These calculated values have been blurred a little, so none is exact.

Note that the approximate r²SCAN lowest energy found relative to the nearest-neighbour configuration for defects 4.28 Å apart in charge state +1 for a vacancy–indium defect pair (V_O–In_Hf) in baddeleyite-type HfO₂ is 0.52 eV.
The approximate HSE06 functional places the metastable charge-state transition level (3+/2+) referenced to the VBM for a phosphorus–nitrogen defect pair (P_Si–N_O) in HfO₄Si (I4₁/amd, No. 141) at 0.3 eV.
Evaluating the binding energy (positive means attraction) for neutral defects for a phosphorus–bismuth defect pair (P_Ge–Bi_Ge) in diamond-cubic Ge (Fd3̄m, No. 227) with approximate HSE06 gives 0.68 eV.
The approximate r2SCAN with HSE06 band edges functional places the φ_Bn for the Sn/InGaP₂ (110) contact (remark: this method failed a lab check: a barrier's change between two contacts on one III–V crystal; this method failed a lab check: a barrier's change between two nitrides or other such compounds on Si or Ge) at 0.5 eV.
For reference, the approximate r²SCAN lowest energy found relative to the nearest-neighbour configuration for defects 3.52 Å apart in charge state +1 for F on O's site next to Zr on Hf's site in HfO2 (Pca21) is about -0.01 eV.
Property: binding energy (positive means attraction) for neutral defects; system: a tin–nitrogen defect pair (Sn_Hf–N_O) in monoclinic HfO₂ (P2₁/c, No. 14); approximate HSE06 value: 0.70 eV.
